Estimated by a model fitted to DFT

{"formula": "P63/mmc Ho(0001) on Fm-3m Rb2S(111)", "xc": "estimated r2SCAN+rVV10", "remark": "this method failed a lab check: work of separation", "work of separation [J/m^2]": 0.58}
{"formula": "SmSF(001) on a PrScO3(100) substrate", "xc": "estimated r2SCAN+rVV10", "work of separation [J/m^2]": 1.25}
{"formula": "Ac(110) on a ThRh3(111) substrate", "xc": "estimated r2SCAN+rVV10", "work of separation [J/m^2]": 2.9}
{"formula": "Si(111) on a Bi2Te3(0001) substrate", "xc": "estimated r2SCAN+rVV10", "work of separation [J/m^2]": 1.02}
{"formula": "hexagonal Co(10-11) on a TiN(100) substrate", "xc": "estimated r2SCAN+rVV10", "work of separation [J/m^2]": 2.5}
{"formula": "F-43m AlP(110) on I-42d ZnGeP2(101)", "xc": "estimated r2SCAN+rVV10", "work of separation [J/m^2]": 1.21}
{"formula": "Fm-3m ThN(100) on I4/mcm Hf2Si(101)", "xc": "estimated r2SCAN+rVV10", "work of separation [J/m^2]": 2.32}
{"formula": "Ti3InN(100) on a Tl(0001) substrate", "xc": "estimated r2SCAN+rVV10", "work of separation [J/m^2]": 1.55}
{"formula": "Fm-3m Cu(110) on P63/mmc SrCuAs(0001)", "xc": "estimated r2SCAN+rVV10", "remark": "this method failed a lab check: work of separation", "work of separation [J/m^2]": 1.15}
{"formula": "HfW2(100) on a BaNb7O9(001) substrate", "xc": "estimated r2SCAN+rVV10", "work of separation [J/m^2]": 2.36}
{"formula": "I4/mmm Y2BiO2(001) on P-421c Pd4Se(110)", "xc": "estimated r2SCAN+rVV10", "work of separation [J/m^2]": 3.4}
{"formula": "LaCd(100) on a TaN(11-20) (P-62m) substrate", "xc": "estimated r2SCAN+rVV10", "work of separation [J/m^2]": 3.14}
{"formula": "TiC(100) on a Ho(10-10) substrate", "xc": "estimated r2SCAN+rVV10", "work of separation [J/m^2]": 2.79}
{"formula": "CdZnTe2(112) [zincblende (110)] on an InGaSb2(100) [zincblende (110)] substrate", "xc": "estimated r2SCAN+rVV10", "work of separation [J/m^2]": 0.98}
{"formula": "Y4C5(100) on a RbLuSe2(0001) substrate", "xc": "estimated r2SCAN+rVV10", "remark": "this method failed a lab check: work of separation", "work of separation [J/m^2]": 0.24}
{"formula": "CuSe2(001) on a Sr4As2O(001) substrate", "xc": "estimated r2SCAN+rVV10", "remark": "this method failed a lab check: work of separation", "work of separation [J/m^2]": 1.26}